Estimates for ideal, clean interfaces

estimated r²SCAN+rVV10 predicts that an YSi (001)/FeCo (110) stack has a W_sep of 2.81 J/m^2.

estimated r²SCAN+rVV10 gives Fm-3m TaN(100) on Fm-3m ZrC(100) a W_sep of 1.96 J/m^2.

estimated r²SCAN+rVV10 gives P4/mbm V3B2(110) on P-6m2 ZrTe(10-10) a W_sep of 2.38 J/m^2.

estimated r²SCAN+rVV10 gives the V (110)/B-terminated NbB2 (0001) interface (remark: this method has passed no lab check, and failed one on pairs that react) a W_sep of 6.03 J/m^2.

estimated r²SCAN+rVV10 predicts that a Ni2Si (001)/Ra (110) stack has a W_sep of 2.14 J/m^2.

estimated r²SCAN+rVV10 predicts that a TiC (100)/Nb (100) stack has a W_sep of 3.77 J/m^2.

estimated r²SCAN+rVV10 predicts that Pm-3m ZrRh3(110) on P-3m1 MgBr2(0001) (remark: this method failed a lab check: work of separation) has a W_sep of 0.63 J/m^2.

estimated r²SCAN+rVV10 predicts that a NiMnSb (110)/Bi3Se4 (0001) stack has a W_sep of 1.19 J/m^2.

estimated r²SCAN+rVV10 predicts that Pnma ZrGe(010) on P6/mmm ZrB2(11-20) has a W_sep of 4.02 J/m^2.

estimated r²SCAN+rVV10 predicts that a KAlF4 (001)/LiB3O5 (100) stack has a W_sep of 0.35 J/m^2.

estimated r²SCAN+rVV10 predicts that P-3m1 CaCd2Sb2(10-11) on Pbca ZnAs(001) has a W_sep of 0.83 J/m^2.

estimated r²SCAN+rVV10 gives a NbSi2 (0001)/cubic CdS (110) stack (remark: this method failed a lab check: work of separation) a W_sep of 1.24 J/m^2.